Surrogate-model predictions:

[ML-r2SCAN+rVV10] titanium aluminum phosphorus oxide glass (Al/(Ti+Al+P) = 0.15, P/(Ti+Al+P) = 0.12) (remark: a learned potential made the glass): gravimetric density = 3.6 g/cc